Estimated by a model fitted to DFT

Calculations on the Cu_Hf-W_Hf complex in HfZrO4 (Pc) (an ordered alloy) with ML-estimated HSE06 yield a stabilization energy of the pair in Cu_Hf(-3) + W_Hf(-1) → Cu_Hf–W_Hf(-4) of -0.16 eV.
With ML-predicted HSE06, we obtain for interstitial copper beside beryllium replacing a gallium atom in zinc-blende GaAs (F-43m) a reaction energy gain for Be_Ga(-1) + Cu_i(+1) → Be_Ga–Cu_i(0) of 0.53 eV.
Calculations on C on the O sublattice with Br substituting for O as its nearest neighbour in rock-salt MgO with ML-estimated HSE06 yield a binding energy of the pair in charge state +5 of -0.72 eV.
With surrogate HSE06, we obtain for substitutional Ba on the C sublattice paired with a V_Si vacancy in 4H-SiC a binding energy (positive if they attract) (Ba_C(+1) + v_Si(0) → Ba_C–v_Si(+1)) of 6.22 eV.
With ML-estimated HSE06, we obtain for Pd occupying one Si site with a single Cl interstitial as its nearest neighbour in diamond cubic Si a fixed-charge binding energy for Pd_Si(-1) + Cl_i(0) → Pd_Si–Cl_i(-1) of 1.34 eV.
With estimated HSE06, we obtain for a complex of iron at an aluminum site and an iron atom occupying an aluminum site in alpha-Al2O3 a binding energy at E_F = the conduction band's bottom of -0.81 eV.
With surrogate HSE06, we obtain for Al on Ga's site next to interstitial C in wurtzite GaN (P63mc) a binding energy (positive if they attract) (Fermi level at mid-gap) of 0.12 eV.
Calculations on a nearest-neighbor pair of a sodium interstitial and an Ag_Hf substitution in hafnon (HfSiO4) with surrogate HSE06 yield a binding energy (positive if they attract) (Fermi level at mid-gap) of 2.08 eV.
With ML-predicted HSE06, we obtain for a nearest-neighbor pair of a Re_Si substitution and substitutional carbon on the silicon sublattice in α-quartz SiO2 a binding energy at E_F = mid-gap of 0.74 eV.
Calculations on the 1NN complex of La on the In sublattice with substitutional Zr on the In site in bixbyite In2O3 with surrogate HSE06 yield a binding energy of the complex formed via La_In(0) + Zr_In(+1) → La_In–Zr_In(+1) of 0.12 eV.
Calculations on a complex of As substituting for C and a Ni atom at an interstitial site in diamond (C) with estimated HSE06 yield a binding energy in the neutral charge state of 2.64 eV.
Calculations on the Mg_La-Se_O pair in hexagonal La2O3 with ML-predicted HSE06 yield an energy lowering upon pairing, Mg_La(-1) + Se_O(+4) → Mg_La–Se_O(+3) of 2.24 eV.
With ML-predicted HSE06, we obtain for the Al_Hf-B_Hf pair in monoclinic HfO2 a binding energy (attraction positive) for Al_Hf(0) + B_Hf(0) → Al_Hf–B_Hf(0) of 1.5 eV.
With estimated HSE06, we obtain for a beryllium atom occupying a zinc site paired with a tantalum atom occupying a zinc site in wurtzite ZnO a binding energy (positive if they attract) (between neutral defects) of 0.15 eV.
Calculations on Sr on Ga's site next to Y on Zn's site in InGaZnO4 (P2/m) (an ordered alloy) with ML-estimated HSE06 yield a binding energy of the pair in charge state +2 of -0.1 eV.
Calculations on an O interstitial beside C substituting for O in litharge-type SnO with ML-HSE06 yield a stabilization energy of the pair in C_O(+4) + O_i(0) → C_O–O_i(+4) of 2.89 eV.
With ML-HSE06, we obtain for a Sn_Zn substitution beside substitutional Cu on the Zn sublattice in zinc-blende ZnS (F-43m) a charge-conserving binding energy for Cu_Zn(0) + Sn_Zn(+2) → Cu_Zn–Sn_Zn(+2) of 0.25 eV.
With estimated HSE06, we obtain for the nearest-neighbour configuration of a single Fe interstitial and Al occupying one Mo site in 2H-MoS2 (P63/mmc) a binding energy associated with Al_Mo(-2) + Fe_i(+1) → Al_Mo–Fe_i(-1) of 2.22 eV.
With ML-HSE06, we obtain for a nearest-neighbor pair of interstitial F and Mo at an In site in zinc-blende InP a binding energy for Mo_In(+3) + F_i(-1) → Mo_In–F_i(+2) of 1.02 eV.
With estimated HSE06, we obtain for substitutional Al on the Ge site next to interstitial C in rutile GeO2 (P42/mnm) an energy released by the reaction Al_Ge(-1) + C_i(0) → Al_Ge–C_i(-1) of 0.33 eV.
Calculations on the In_Ga-Re_Ga pair in zinc-blende GaP (F-43m) with estimated HSE06 yield a E_B (neutral) of 0.11 eV.
With surrogate HSE06, we obtain for a complex of an O atom occupying a N site and Zn substituting for Si in β-Si3N4 a complex binding energy for total charge -3 of -0.65 eV.
With ML-predicted HSE06, we obtain for gallium on the oxygen site next to germanium in place of one yttrium atom in cubic Y2O3 (Ia-3) a binding energy (positive if they attract) (Ga_O(-1) + Ge_Y(+1) → Ga_O–Ge_Y(0)) of 2.4 eV.
With ML-estimated HSE06, we obtain for substitutional Re on the Ti site directly beside the Sr monovacancy in tetragonal SrTiO3 a binding energy in the neutral charge state of 4.55 eV.